Learned estimates of DFT results for known or invented materials

Calculations on amorphous As<sub>34</sub>Sn<sub>17</sub>Ge<sub>10</sub>Se<sub>39</sub> with ML-r2SCAN+rVV10 (remark: a learned potential made the glass) yield a Young modulus of 25.2 GPa.